Machine-learning estimates, not calculations

Within ML-HSE, N on O's site next to Se on O's site in HfZrO4 (Pc) (an ordered alloy) (remark: shallow levels aren't counted) is found to have a transition level below conduction band (+1/-1) of 3.02 eV. Within ML-predicted HSE, As replacing Ga paired with Hf replacing Ga in zinc-blende gallium antimonide is found to have a binding energy (positive if they attract) (As_Ga(0) + Hf_Ga(+1) → As_Ga–Hf_Ga(+1)) of 0.23 eV.